{"compound": "Y3NbRh4", "space_group": "P4/mmm", "system": "(001) face", "method": "ML-r2SCAN", "γ_surf [J/m²]": 1.50}
{"compound": "Y4Co4Ga", "space_group": "C2/m", "system": "(10-1) face", "method": "ML-r2SCAN", "γ_surf [J/m²]": 1.24}